# Estimates from a network trained on simulations for possibly hypothetical materials (not first-principles results)

tetragonal ZnSiAs2(110) covered by cubic TaN(100) / ML-r2SCAN+rVV10 with HSE06 band edges (remark: this method failed a lab check) / Schottky barrier Φn: 1.3 eV
LaRhPdAu (Pmmm, #47), pair of La_Au and Au_La antisite defects, charge: 0 / ML-r2SCAN / antisite pair formation energy (nearby sites): 2.1 eV
Zn8In2O11 (P-3m1, #164), (0001) surface plane / ML-r2SCAN / ionization potential (IP): 6.4 eV
Ba3ZrF10 (Cmcm, #63), zirconium-on-barium antisite (Zr_Ba), in the growth environment that most promotes this defect / ML-r2SCAN with HSE06 band edges (remark: further charges may be stable) / defect formation enthalpy with the Fermi energy at midgap: -2.7 eV
PdSbS (P213, #198), (110) surface plane / ML-r2SCAN / surface energy σ: 0.7 J/m2
ScHfIrPt (F-43m, #216) / ML-r2SCAN / intraband plasma frequency: 6.4 eV
Sr4Nb2Fe3B2O16 (Cm, #8) / ML-HSE06 / predicted band-gap energy: 1.2 eV
fcc elemental gallium, dilute Mn impurity / ML-r2SCAN / E_sol relative to the pure solute element: -0.3 eV